Estimated by a model fitted to DFT

According to surrogate HSE06, the C_Si-Li_i pair in α-quartz SiO2 has a pair binding energy at total charge 0 of 1.89 eV.
At the ML-predicted HSE06 level, a complex of Mg replacing a W atom and Ta substituting for W in 2H-WS2 shows an energy released by the reaction Mg_W(-3) + Ta_W(-1) → Mg_W–Ta_W(-4) of -1.51 eV.
According to ML-HSE06, the Nb-on-In substitution immediately neighbouring Ag occupying one Zn site in crystalline InGaZnO4, with Ga and Zn ordered in rows has a binding energy (positive if they attract) (Ag_Zn(0) + Nb_In(+2) → Ag_Zn–Nb_In(+2)) of 0.21 eV.
At the ML-estimated HSE06 level, the nearest-neighbour configuration of the O-on-C substitution and In on the Si sublattice in 4H-SiC (P63mc) shows a charge-neutral pair binding energy of 3.57 eV.
At the ML-predicted HSE06 level, substitutional C on the Si sublattice paired with Sn replacing a Si atom in hafnon, HfSiO4 shows an equilibrium binding energy at mid-gap of 0.39 eV.
At the surrogate HSE06 level, the nearest-neighbour configuration of substitutional Ti on the Ga site and interstitial Mn in wurtzite GaN (P63mc) shows an association energy for Ti_Ga(+1) + Mn_i(+3) → Ti_Ga–Mn_i(+4) of -1.37 eV.
At the ML-estimated HSE06 level, one Li atom in an interstitial position and a single N atom replacing O on neighbouring sites in α-Al2O3 shows a binding energy when E_F lies at the conduction band's bottom of 0.03 eV.
At the estimated HSE06 level, the Fe_Al-Ge_Al pair in wurtzite AlN (P63mc) shows a binding energy when E_F lies at the valence band's top of -0.42 eV.
At the estimated HSE06 level, N on the O sublattice paired with one Ni atom in place of a host Hf atom at nearest-neighbour distance in monoclinic HfO2 shows a Fermi-level-dependent binding energy at the conduction band's bottom of -0.68 eV.
At the ML-estimated HSE06 level, La on Zn's site next to interstitial Cu in wurtzite ZnO shows a binding energy of the +3 complex of -0.92 eV.
According to ML-predicted HSE06, the first-neighbour pair formed by Be at an interstitial site and substitutional Ba on the Zr site in monoclinic ZrO2 has a binding energy, neutral complex from neutral partners of 6.58 eV.
At the ML-predicted HSE06 level, a Cl_i interstitial next to an extra, interstitial chromium atom in diamond cubic Si (Fd-3m) shows a binding energy associated with Cl_i(0) + Cr_i(+1) → Cl_i–Cr_i(+1) of 0.93 eV.
At the surrogate HSE06 level, a nearest-neighbor pair of an extra, interstitial chromium atom and phosphorus on the silicon site in zinc-blende SiGe (F-43m) (an ordered alloy) shows an energy released by the reaction P_Si(+1) + Cr_i(0) + e⁻ → P_Si–Cr_i(0) of 0.37 eV.
According to ML-estimated HSE06, one S atom in place of a host O atom with one Lu atom in place of a host In atom as its nearest neighbour in cubic In2O3 has a pair binding energy for a Fermi level at mid-gap of 0 eV.
At the ML-estimated HSE06 level, substitutional S on the As site paired with a single Ni interstitial at nearest-neighbour distance in zinc-blende GaAs shows a neutral complex dissociation energy of 0.09 eV.
At the surrogate HSE06 level, C in place of one N atom next to a Fe atom at an interstitial site in β-Si3N4 (P63/m) shows an energy lowering upon pairing, C_N(-1) + Fe_i(+1) → C_N–Fe_i(0) of 1.4 eV.
At the ML-estimated HSE06 level, W substituting for Zn as a nearest neighbour of the Ti-on-Zn substitution in cubic ZnTe shows an energy lowering upon pairing, Ti_Zn(+1) + W_Zn(+1) → Ti_Zn–W_Zn(+2) of 0.02 eV.
According to ML-predicted HSE06, C at a site normally held by O as a nearest neighbour of the F_O substitutional defect in rock-salt MgO has a binding energy of the +1 complex of 0.12 eV.
According to surrogate HSE06, a complex of one Mg atom in place of a host Ge atom and one C atom in an interstitial position at nearest-neighbour separation in rutile GeO2 (P42/mnm) has a binding energy (positive if they attract) (Mg_Ge(-2) + C_i(+2) → Mg_Ge–C_i(0)) of 2.61 eV.
At the ML-estimated HSE06 level, Se on O's site next to a vacancy of O in β-Ga2O3 (C2/m) shows a neutral binding energy of 0.35 eV.
At the ML-estimated HSE06 level, a nearest-neighbor pair of a vacancy on the Si site and Ge on the Si site in sinoite (Si2N2O) shows a binding energy (attraction positive) for Ge_Si(0) + v_Si(-3) → Ge_Si–v_Si(-3) of 0.37 eV.
According to ML-estimated HSE06, Be on Ti's site next to Y on Ti's site in anatase TiO2 has a binding energy (positive if they attract) (Fermi level at the conduction band's bottom) of 0.07 eV.
At the ML-estimated HSE06 level, Hf at a site normally held by In and Mg on the In sublattice side by side in zinc-blende InP (F-43m) shows a charge-neutral pair binding energy of 1.64 eV.
According to ML-HSE06, Cd in place of one B atom paired with Y at a B site in bulk hexagonal BN has a binding energy (positive if they attract) (Cd_B(0) + Y_B(+1) → Cd_B–Y_B(+1)) of 1.2 eV.
According to ML-estimated HSE06, Mn at a site normally held by Si adjacent to an interstitial C atom in zircon (ZrSiO4) has a binding energy evaluated at the valence band's top of -1.99 eV.
At the ML-estimated HSE06 level, I substituting for As and one Se atom in place of a host As atom side by side in CuAu-I ordered InGaAs2 (P-4m2) (an ordered alloy) shows a pair binding energy (I_As(+2) + Se_As(+1) + 2 e⁻ → I_As–Se_As(+1)) of -0.45 eV.
At the ML-estimated HSE06 level, a nearest-neighbor pair of tin substituting for cadmium and gallium replacing a cadmium atom in zinc-blende CdTe shows an energy gain upon Ga_Cd(+1) + Sn_Cd(+2) → Ga_Cd–Sn_Cd(+3) of -0.41 eV.
According to estimated HSE06, an oxygen vacancy beside sulfur at an oxygen site in cuprite Cu2O has a binding energy in the neutral charge state of 0.08 eV.